# Machine-learning estimates for materials that may not exist (not first-principles results)

compound; symmetry; case; theory; remark; trap level Et − Ev (+1/0) [eV]
CuInZrSe₃; Cmcm, orthorhombic; Zn on the Cu site; ML-r2SCAN with HSE06 band edges; further charges may be stable; 0.79
ZnGa₂GeAs₄; I4̄2m, tetragonal; Cr on the Zn site; ML-r2SCAN with HSE06 band edges; further charges may be stable; 0.30
Mg3ZnO4; P4/mmm; F on O's site; ML-r2SCAN with HSE06 band edges; further charges may be stable; 4.45
MgSeO₄; Cmcm, orthorhombic; Ba on the O site; ML-r2SCAN with HSE06 band edges; further charges may be stable; 2.80
RaMgO₂; P3₁21, trigonal; I on the O site; ML-r2SCAN with HSE06 band edges; further charges may be stable; 4.27
K₃NbSe₄; Pnma, orthorhombic; W on the Nb site; ML-DD-RSH-CAM; further charges may be stable; 1.91
Nb₂Ir₂SnGe; Pm, monoclinic; Fe on the Nb site; ML-HSE; further charges may be stable; 0.01
BaZn₂Sb₂; Pnma, orthorhombic; Zn antisite on the Sb site; ML-HSE; further charges may be stable; 0.15
MgBeS₂; I4̄2d, tetragonal; S monovacancy; ML-r2SCAN with HSE06 band edges; further charges may be stable; 2.52
HgSnF₆; R3̄, rhombohedral; Sb on the Sn site; ML-DD-RSH-CAM; further charges may be stable; 6.64
Mg₂ZnSe₂S; Cmc2₁, orthorhombic; Er on the Zn site; ML-HSE; "further charges may be stable; 4f levels left out"; 3.42
Hg2ZnSe3; Imm2; Se on Zn's site; ML-r2SCAN+rVV10 with HSE06 band edges; further charges may be stable; 0.26
ZrNBr; R3̄m, rhombohedral; O on the Br site; ML-r2SCAN+rVV10 with HSE06 band edges; further charges may be stable; 0.08
Zr₂N₂Se; P6₃/mmc, hexagonal; Br on the Se site; ML-r2SCAN with HSE06 band edges; further charges may be stable; 1.17
ordered Hg₀.₂₅Cd₀.₇₅Te; I4̄2m, tetragonal; Pt interstitial; ML-HSE; further charges may be stable; 0.38
Ca₂MgO₃; P3̄m1, trigonal; La on the Ca site; ML-HSE; further charges may be stable; 5.57